# ML estimates for real and hypothetical materials (not simulated directly)

formula  space group  case  theory  result
Ca3 Li4 N6 Sn2  #12  -  ML-r2SCAN shifted to the HSE06 gap  zero-frequency electronic birefringence Δn(0) 0.098
La2Y4Ti3Mn4Sb3  P-1  -  ML-r2SCAN+rVV10  current spin polarization 12 %
Al2 Ba4 S5 Te2  #127  (101) face  ML-r2SCAN+rVV10  predicted surface gap 2.03 eV
As2 Mg1 Zn2  #164  at T = 300 K  ML-DFT (r2SCAN)  lattice thermal conductivity 2.35 W/m·K
C4 Cr4 Ti1  #6  -  ML-DFT (r2SCAN)  average volume per atom 9.49 A^3/atom
Co4 O8 Zr1  #216  at T = 300 K  ML-DFT (r2SCAN)  50% quantile of the κL-weighted phonon frequency distribution 86.5 1/cm
As1 Ge1 Th2  #166  -  ML-DFT (r2SCAN)  solar energy absorption of an opaque layer 58.8 %
Ba3Gd2O6  I4/mmm  -  ML-DFT (r2SCAN)  predicted minimum direct energy gap 2.80 eV